Neural-network predictions for real and hypothetical materials:

crystal; space group; theory; 589 nm absorption coefficient due to k-conserving transitions [per μm]
K₂LiCrF₆; Fm3̄m, no. 225; ML-r2SCAN+U shifted to the HSE06 gap; 0.0
Ca₃Sm₄GePt₄Br₂₈; P1̄, no. 2; ML-r2SCAN+rVV10 shifted to the HSE06 gap; 0.0
MgCaCoWO₆; R3m, no. 160; ML-r2SCAN+U shifted to the HSE06 gap; 0.0
C₂₄H₂₀I₂O₁₀; P1, no. 1; ML-r2SCAN+rVV10 shifted to the HSE06 gap; 0.0